{"compound": "KGeO4", "space_group": "Cmmm", "method": "ML-r2SCAN+U", "formation energy [eV per atom]": -1.25}
{"compound": "SnBi₄Sb₄Se", "space_group": "I4", "method": "ML-r2SCAN+rVV10", "formation energy [eV per atom]": -0.05}